Machine-learning estimates, not calculations

Crystal; Method; Remark; Work of separation W_sep [J m⁻²]
Fm-3m Rh(111) on P4/mbm Nb3Si2(100); ML-predicted r2SCAN+rVV10; -; 4.9
MnIr (112)/PbO (100) stack; ML-predicted r2SCAN+rVV10; this method failed a lab check: work of separation; 1
AlSb (100)/Na3OCl (100) stack; ML-predicted r2SCAN+rVV10; -; 1.7
Pnma GdAlO3(110) on Fm-3m ThO2(111); ML-predicted r2SCAN+rVV10; -; 1
NbIr3 (111)/Pt3Ge (101) stack; ML-predicted r2SCAN+rVV10; -; 4.6
Ni (001)/CuAl2-structured W2B (101) interface; ML-predicted r2SCAN+rVV10; this method has passed no lab check, and failed one on pairs that react; 5
hexagonal Co (10-10)/ZrRh3 (100) stack; ML-predicted r2SCAN+rVV10; -; 4.4
Nb3Pt (110)/PtCoO2 (0001) stack; ML-predicted r2SCAN+rVV10; -; 6.6
CuInO2 (01-12)/NaYS2 (0001) stack; ML-predicted r2SCAN+rVV10; -; 0.5
InGaO3 (0001)/AlO2H (100) stack; ML-predicted r2SCAN+rVV10; -; 0.7
Au (110)/CuScS2 (11-20) stack; ML-predicted r2SCAN+rVV10; this method failed a lab check: work of separation; 1.2
ZnSe (111)A/BaH2 (001) stack; ML-predicted r2SCAN+rVV10; -; 1.1
C2/m BaBiO3(111) on Pn-3m Cu2O(110); ML-predicted r2SCAN+rVV10; -; 1.5
NiB (010)/Mo3B2 (201) stack; ML-predicted r2SCAN+rVV10; -; 3.7
Au (110)/CuAu3 (110) stack; ML-predicted r2SCAN+rVV10; -; 3
K (111)/YSi (010) stack; ML-predicted r2SCAN+rVV10; -; 0.5
P63/mcm Sc5Si3(0001) on Fm-3m CaS(100); ML-predicted r2SCAN+rVV10; this method failed a lab check: work of separation; 1
Co2Al9 (101)/Au (110) stack; ML-predicted r2SCAN+rVV10; -; 3.1
PdGa (100)/ZrSiSe (001) stack; ML-predicted r2SCAN+rVV10; -; 0.9
monoclinic Al2O3 (100)/Pb2ZrTiO6 (100) [perovskite (110)] stack; ML-predicted r2SCAN+rVV10; -; 0.8
Ag (100)/CaI2 (0001) stack; ML-predicted r2SCAN+rVV10; this method failed a lab check: work of separation; 0.3
NiAl (110)/CuAl (10-1) stack; ML-predicted r2SCAN+rVV10; -; 2.8
Gd2BiO2 (001)/Mo3Ge (100) stack; ML-predicted r2SCAN+rVV10; -; 2.9
Cmc21 Cs2Se3(110) on P-3m1 Li2CeP2(0001); ML-predicted r2SCAN+rVV10; -; 0.4
Cd (0001)/zabuyelite-structured Li2CO3 (001) interface; ML-predicted r2SCAN+rVV10; this method failed a lab check: a work of adhesion's change between two substrates; 0.4
fcc Co (110)/Nb3Al2C (100) stack; ML-predicted r2SCAN+rVV10; -; 4
Pm-3m BaSnO3(110) on R-3m NaTmS2(10-14); ML-predicted r2SCAN+rVV10; -; 0.9
Ru (0001)/fluorite-structured CeO2 (111) interface; ML-predicted r2SCAN+rVV10; this method failed a lab check: a work of adhesion's change between two substrates; 1.8
P63/mmc LiO(0001) on P-3m1 ZrS2(0001); ML-predicted r2SCAN+rVV10; -; 0.6
Pt3Sn(111) on Si2N2O(010) (sinoite structure); ML-predicted r2SCAN+rVV10; this method failed its lab check; 2
P63/mcm Hf5Si3(10-10) on Ibam Ti6Ge5(010); ML-predicted r2SCAN+rVV10; -; 4.8
Pm-3m RuAl(110) on P42/mnm RuO2(110); ML-predicted r2SCAN+rVV10; -; 3.1